These calculated values have been blurred a little, so none is exact

| compound | space group | case | functional | remark | result |
|---|---|---|---|---|---|
| monoclinic ordered Hf0.5Zr0.5O2 | #7 | (Ta_Hf–Y_Zr) defect complex, an ordered alloy | approximate DFT-HSE06 | - | binding energy (positive if they attract) (Ta_Hf(0) + Y_Zr(-1) → Ta_Hf–Y_Zr(-1)) 0.06 eV |
| GaSb-I | - | (Be_Ga–v_Sb) defect complex | approximate DFT-HSE06 | v_Sb can rearrange into a lower defect | binding energy (positive if they attract) (Be_Ga(-1) + v_Sb(+1) + 2 h⁺ → Be_Ga–v_Sb(+2)) 0.97 eV |